Machine-learning estimates, not calculations

ZnTe (F-43m), B migration by the interstitial mechanism, zinc-blende, charge +3 by ML-r²SCAN → migration barrier 0.87 eV
La2O3 (P-3m1), As migration by the vacancy mechanism, hexagonal, on O's site, paired with a vacancy of O, charge -1 by ML-r²SCAN → migration barrier 2.06 eV
orthorhombic yttrium fluoride, interstitial tantalum ($\mathrm{Ta_{i}}$) diffusion, charge state +1 by surrogate HSE → migration barrier 1.54 eV
3C-silicon carbide, interstitial chromium ($\mathrm{Cr_{i}}$) diffusion, charge state +2 by ML-estimated r²SCAN → migration barrier 2.82 eV
zinc blende gallium phosphide, interstitial hafnium ($\mathrm{Hf_{i}}$) diffusion, charge state 0 by surrogate r²SCAN → migration barrier 1.73 eV
ordered zinc blende SiGe, interstitial niobium ($\mathrm{Nb_{i}}$) diffusion, charge state +1 by ML-estimated r²SCAN → migration barrier 1.84 eV
monoclinic zirconium dioxide, interstitial chromium ($\mathrm{Cr_{i}}$) diffusion, charge state +6 by estimated r²SCAN → migration barrier 2.06 eV
monoclinic hafnia, interstitial aluminum ($\mathrm{Al_{i}}$) diffusion, charge state +1 by ML-predicted r²SCAN → migration barrier 2.65 eV
CdTe (F-43m), S migration by the interstitial mechanism, zinc-blende, charge +2 by surrogate HSE → migration barrier 0.79 eV
AlAs (F-43m), P migration by the interstitial mechanism, zinc-blende, charge +1 by ML-estimated r²SCAN → migration barrier 0.84 eV
InP (F-43m), Sr migration by the interstitial mechanism, zinc-blende, charge +2 by ML-predicted r²SCAN → migration barrier 1.42 eV
bcc niobium, interstitial nitrogen ($\mathrm{N_{i}}$) diffusion by surrogate r²SCAN → migration barrier 1.13 eV